RbYSe2O8 in P-3, no. 147
functional: ML-r2SCAN
m_h*: 8.3 m0

AgLaO(SO4) in C2/c
functional: ML-r2SCAN
m_h*: 5.0 m0

GaZnAsTe in Pmn21, no. 31
functional: ML-r2SCAN+rVV10
m_h*: 0.37 m0

Ir4BaS8 in C2/m, no. 12
functional: ML-r2SCAN
m_h*: 1.47 m0

RhScSe5O13 in P21/m, no. 11
functional: ML-r2SCAN+rVV10
m_h*: 4.8 m0

K6F3Br2I in P-1
functional: ML-r2SCAN+rVV10
m_h*: 5.0 m0

Sc2ONBr in I-4m2
functional: ML-r2SCAN+rVV10
m_h*: 1.25 m0

Ni2SiSe3 in Cc, no. 9
functional: ML-r2SCAN
m_h*: 1.18 m0

Cd4Sb4BrO8F3 in P1, no. 1
functional: ML-r2SCAN
m_h*: 3.05 m0

Rb2CsSeF in Pna21, no. 33
functional: ML-r2SCAN
m_h*: 2.82 m0

Ti3O8Ru in P1, no. 1
functional: ML-r2SCAN
m_h*: 7.1 m0

SiWO4 in Cmmm, no. 65
functional: ML-r2SCAN+U
m_h*: 1.64 m0

LaHBr2 in R3m, no. 160
functional: ML-r2SCAN+rVV10
m_h*: 2.31 m0

ZnLaB5O10 in P21/c, no. 14
functional: ML-r2SCAN
m_h*: 10.5 m0

RuBr3Cl in Cmcm, no. 63
functional: ML-r2SCAN+rVV10
m_h*: 3.05 m0

V3La3Ca6Li3N13 in Cmcm, no. 63
functional: ML-r2SCAN
m_h*: 1.83 m0

TcKNaO4 in P21/m, no. 11
functional: ML-r2SCAN
m_h*: 14.8 m0

SrNa2SbH in P-1, no. 2
functional: ML-r2SCAN
m_h*: 0.74 m0

C28H30N4O4 in P-1, no. 2
functional: ML-r2SCAN+rVV10
m_h*: 9.5 m0

LiCN2H in Pbcm, no. 57
functional: ML-r2SCAN
m_h*: 2.02 m0

TeSe3O9 in Cc
functional: ML-r2SCAN
m_h*: 5.3 m0

Be3GeP2Te2 in P-4m2, no. 115
functional: ML-r2SCAN+rVV10
m_h*: 0.36 m0

Na2O(TeO3)2 in Pba2
functional: ML-r2SCAN+rVV10
m_h*: 4.4 m0

TaCu2AgSe4 in Pma2, no. 28
functional: ML-r2SCAN+rVV10
m_h*: 0.92 m0